Neural-network predictions.

| Crystal | Space group | System | Functional | Remark | Result |
|---|---|---|---|---|---|
| MgY2Te4 | C2/c | - | ML-r2SCAN+rVV10 | - | mean electron effective mass 0.48 electron masses |
| Ga4SnSb2Te | P-4m2 | - | ML-r²SCAN | - | formation energy -0.20 eV per atom |
| crystalline ReZr/amorphous HfSiO4 gate stack, with 7 interfacial O atoms per nm² | - | - | ML-r²SCAN | a learned potential made the glass | unrelaxed work of separation 2.25 J/m² |
| Hg4As4CN3 | C2 | - | ML-r2SCANh | - | static dielectric constant 13.4 |
| SrHf0.5Zr0.5O3/Sr0.5Ca0.5Zr0.75Ti0.25O3 on LaAl0.25Sc0.75O3(001) | - | - | an ML model of a dielectric-dependent hybrid + spin-orbit coupling | this method failed a lab check | hole barrier from the first layer into the second -0.16 eV |
| BiCuO₂ | P2₁/m | Al dopant on a Bi site, growth conditions most conducive to defect formation | ML-r2SCAN+rVV10 with HSE06 band edges | further charges may be stable | formation energy with Fermi level in mid gap 2.05 eV |
| NiZn/AlN (0001) metal-semiconductor junction | - | - | ML-r2SCAN with HSE06 band edges | this method failed a lab check | electron barrier 2.56 eV |
| AcAu3Zn2 | Cmcm | (100) surface | ML-r²SCAN | - | work function 3.68 eV |
| a-Mg$_{21.2}$Si$_{17.9}$La$_{2.5}$O$_{53.7}$N$_{4.7}$ | - | - | ML-r²SCAN | a learned potential made the glass | predicted gap with tail states 3.66 eV |
| In0.1875Ga0.8125As0.25Sb0.75/In0.5Al0.5As0.9375Sb0.0625 on InAs(001) | - | - | ML-HSE06 + spin-orbit coupling | this method failed a lab check | electron barrier from the first layer into the second 0.01 eV |
| SiC (100) (F-43m) covered by cubic TiN (100) | - | - | ML-r2SCAN+rVV10 with HSE06 band edges | this method failed a lab check | electron barrier 0.80 eV |
| amorphous Sb88Y12 oxide | - | - | ML-r²SCAN | a learned potential made the glass | static dielectric constant 15.2 |
| CsYS4 | P4/nbm | - | ML-HSE06 | - | predicted band gap 1.96 eV |
| Hf2In4Ga5Pd5 | Amm2 | - | ML-r²SCAN | - | bulk modulus 117 GPa |
| BaSrLa2Mg2As2O12 | P4_2/nnm | neutral As vacancy (V_{As}), As-rich limit | ML-r²SCAN | - | formation energy 10.17 eV |
| Rb2Al2Si3O10 | Fdd2 | - | ML-r²SCAN | without LO-TO splitting | highest zone-center phonon frequency 1130 cm⁻¹ |